{"compound": "cubic ThN (111) deposited on rhombohedral Bi₂Te₂S (0001)", "method": "ML-r2SCAN+rVV10", "remark": "this method failed a lab check", "ideal work of separation (W_sep) [J/m^2]": 1.88}
{"compound": "AgCuZnGeTe₄", "space_group": "I-4, no. 82", "system": "neutral vacancy on the Ge sublattice, Ge-rich", "method": "ML-r2SCAN+rVV10", "formation energy [eV]": 1.68}
{"compound": "PbNbF₇", "space_group": "P2₁/m, no. 11", "method": "ML-r2SCAN0", "remark": "without LO-TO splitting", "highest optical phonon frequency at Γ [cm^-1]": 697}
{"compound": "zinc-blende AlSb", "system": "Sb-on-Al antisite defect", "method": "ML-DD-RSH-CAM", "remark": "further charges may be stable", "trap level Et − Ev (+1/0) [eV]": 1.08}
{"compound": "SrCa3Ge2", "space_group": "Pmc21", "system": "B on Ge's site, in the growth that favours it most", "method": "ML-r2SCAN with HSE06 band edges", "remark": "further charges may be stable", "defect formation energy at mid-gap [eV]": 1.83}
{"compound": "Y₃Mg₃PdAl₂", "space_group": "P-62m, no. 189", "system": "neutral vacancy on the Pd sublattice, Pd-rich", "method": "ML-r2SCAN", "formation energy [eV]": 2.75}
{"compound": "bcc Al", "system": "dilute Ti dopant", "method": "ML-r2SCAN", "ΔH_sol (elemental solute reference) [eV]": -1.10}
{"compound": "ScPtGe(118)", "space_group": "I4₁md, no. 109", "method": "ML-RPBE", "DFT-RPBE adsorption energy E_ads of H [eV]": -0.32}